Surrogate-model predictions

3C-SiC, +3 state of Lu_Si–V_Si pair; surrogate r2SCAN; migration barrier 5.76 eV
Al2O3 in C2/m, interstitial Ge diffusion, θ-phase, charge +2; ML-estimated r2SCAN; activation energy for migration 0.85 eV